Estimated by a model fitted to DFT

Fm-3m DyH2(111) on P42/mnm FeF2(001) by ML-estimated r2SCAN+rVV10 (remark: this method failed a lab check: work of separation) → interface separation energy 2.2 J/m2
marcasite-type NiSb2(010)/tetragonal RbAlF4(001) by ML-estimated r2SCAN+rVV10 (remark: this method failed a lab check: work of separation) → interface separation energy 0.2 J/m2
hexagonal AuSn(10-11)/bcc Mo(110) by ML-estimated r2SCAN+rVV10 → interface separation energy 3 J/m2
antiperovskite Ti3InN(100)/hexagonal MoTe2(0001) by ML-estimated r2SCAN+rVV10 (remark: this method failed a lab check: work of separation) → interface separation energy 1.1 J/m2
tetragonal TiAl(110)/cubic CsPbCl3(110) by ML-estimated r2SCAN+rVV10 (remark: this method failed a lab check: work of separation) → interface separation energy 0.7 J/m2
Fd-3m MgAl2O4(111) on C2/c LuNbO4(110) by ML-estimated r2SCAN+rVV10 → interface separation energy 2.4 J/m2
AgMg(110)/C40-structured NbSi2(0001) interface by ML-estimated r2SCAN+rVV10 (remark: this method has passed no lab check, and failed one on pairs that react) → work of interfacial separation per unit area 2.3 J/m2
cubic LuPd(110)/trigonal NiTe2(0001) by ML-estimated r2SCAN+rVV10 → interface separation energy 2 J/m2